ML-r2SCAN gives the (001) face of MoIrAl3 intermetallic in Cmcm a work function Φ of 4.44 eV.